Rough figures, taken from calculations and perturbed at random

[approximate r²SCAN] SiC (P63mc), He migration by the interstitial mechanism, 4H, charge 0: E_mig within the (0 0 1) plane = 2.22 eV
[approximate r²SCAN] monoclinic hafnium(IV) oxide (P2₁/c), As hopping between interstitial positions, monoclinic, charge state -1: E_mig within the (1 0 0) plane = 1.83 eV